Values estimated by a neural network for known or invented materials (not first-principles results).

ML-r2SCAN predicts that HfIrZn2 (space group I4/mmm) has a states at Fermi level of 0.279 per eV per atom. ML-r2SCAN gives Rh4Y3Ge4 (space group Immm) a states at Fermi level of 0.463 per eV per atom. ML-r2SCAN predicts that CuPd23Ra8O32 (space group I-4m2) has a states at Fermi level of 0.183 per eV per atom. ML-r²SCAN+rVV10 gives SrPdZrSe3 (space group P21/m) a states at Fermi level of 0.085 per eV per atom.